Estimated by a model fitted to DFT

formula  symmetry  system  method  result
4H-SiC  -  C interstitial as a nearest neighbour of the F_Si substitutional defect  estimated HSE06  complex binding energy with E_F at the conduction band's bottom 4.15 eV
monoclinic HfO2  P21/c  substitutional arsenic on the hafnium sublattice paired with a fluorine interstitial  ML-predicted HSE06  binding energy at E_F = the conduction band's bottom -0.21 eV
diamond cubic Si  Fd-3m  interstitial H atom as a nearest neighbour of one K atom in an interstitial position  surrogate HSE06  energy lowering upon pairing, H_i(-1) + K_i(+1) → H_i–K_i(0) 0.97 eV
tetragonal SrTiO3  -  Ga on Sr's site next to interstitial N  estimated HSE06  binding energy of the pair in charge state -1 0.65 eV
α-GaN  -  C_N-Na_i complex  ML-estimated HSE06  pair binding energy at total charge +1 0.2 eV
2H-AlN  -  interstitial N atom immediately neighbouring substitutional Cd on the Al site  ML-estimated HSE06  binding energy (positive if they attract) (Cd_Al(0) + N_i(+1) → Cd_Al–N_i(+1)) 1.18 eV
α-Al2O3  -  Cl substituting for O next to substitutional Lu on the Al sublattice  surrogate HSE06  defect-pair binding energy for Cl_O(+1) + Lu_Al(+1) → Cl_O–Lu_Al(+2) 0.22 eV
monoclinic ZrO2  P21/c  Ti on Zr's site next to Ti on Zr's site  ML-predicted HSE06  Fermi-level-dependent binding energy at the conduction band's bottom -0.31 eV
CuAu-type InGaAs2  -  nearest-neighbor pair of a F_As substitution and Ca at a Ga site, an ordered alloy  ML-estimated HSE06  neutral complex dissociation energy 2.09 eV
ZnTe  F-43m  Al at a Zn site paired with an extra, interstitial O atom  surrogate HSE06  charge-neutral pair binding energy 0.28 eV
beta-Ga2O3  C2/m  one Zr atom in place of a host Ga atom paired with a single Mn interstitial at nearest-neighbour distance  estimated HSE06  binding energy (positive if they attract) (Zr_Ga(+1) + Mn_i(+1) → Zr_Ga–Mn_i(+2)) -0.39 eV
wurtzite ZnO  P63mc  first-neighbour pair formed by the Si-on-O substitution and one F atom in an interstitial position  surrogate HSE06  defect-pair binding energy for Si_O(+1) + F_i(-1) → Si_O–F_i(0) 1.84 eV
cubic MgO  Fm-3m  vanadium interstitial adjacent to tellurium on the oxygen site  ML-predicted HSE  pairing energy for neutral pair from neutral constituents (energy cost of separating the pair) 0.58 eV
bulk 2H-MoS2  -  single Mn interstitial immediately neighbouring substitutional O on the S site  surrogate HSE06  binding energy of the complex formed via O_S(0) + Mn_i(0) → O_S–Mn_i(0) 0.17 eV
zinc-blende GaAs  -  interstitial Cr next to interstitial Cr  ML-predicted HSE06  binding energy (positive if they attract) (Fermi level at mid-gap) 0.41 eV
HfZrO4  Pc  La on Zr's site next to P on Hf's site, an ordered alloy  surrogate HSE06  energy gain upon La_Zr(+1) + P_Hf(+1) → La_Zr–P_Hf(+2) 0.77 eV
2H-WSe2  -  Ga_W-Lu_W pair  estimated HSE06  charge-conserving binding energy for Ga_W(0) + Lu_W(0) → Ga_W–Lu_W(0) 1.01 eV
rhombohedral LaAlO3  R-3c  Ag on Al's site next to interstitial Cr  estimated HSE06  pair binding energy at total charge -1 0.85 eV
cubic In2O3  -  extra, interstitial C atom beside P replacing an In atom  estimated HSE06  association energy for P_In(0) + C_i(0) → P_In–C_i(0) 2.65 eV
alpha-quartz GeO2  -  nearest-neighbor pair of interstitial carbon and sulfur at an oxygen site  ML-estimated HSE06  binding energy (positive if they attract) (S_O(0) + C_i(+1) → S_O–C_i(+1)) 0.45 eV
hexagonal La2O3  P-3m1  substitutional N on the O site and Mo occupying one La site on neighbouring sites  ML-predicted HSE06  binding energy (positive if they attract) (Mo_La(+2) + N_O(-1) → Mo_La–N_O(+1)) 1.3 eV
alpha-Ge  -  Sn_Ge substitution paired with a Cr interstitial  ML-HSE06  reaction energy gain for Sn_Ge(0) + Cr_i(+2) → Sn_Ge–Cr_i(+2) 0.07 eV
beta-Si3N4  P63/m  nearest-neighbor pair of a sodium atom at an interstitial site and a sulfur atom occupying a nitrogen site  ML-predicted HSE06  binding energy for S_N(+1) + Na_i(+1) → S_N–Na_i(+2) -0.54 eV
crystalline InGaZnO4, with Ga and Zn ordered in rows  -  Zn monovacancy adjacent to Si occupying one O site  ML-estimated HSE06  binding energy (positive if they attract) (Si_O(+6) + v_Zn(0) → Si_O–v_Zn(+6)) 4.99 eV
cubic BN  -  Hf on B's site next to interstitial Na  estimated HSE06  binding energy when E_F lies at the valence band's top -0.33 eV
zinc-blende InP  -  single P vacancy and the F-on-P substitution side by side  ML-estimated HSE06  pair binding energy for a Fermi level at the conduction band's bottom 0.75 eV
α-quartz SiO2  -  interstitial F next to interstitial K  surrogate HSE06  binding energy (positive if they attract) (between neutral defects) 6.95 eV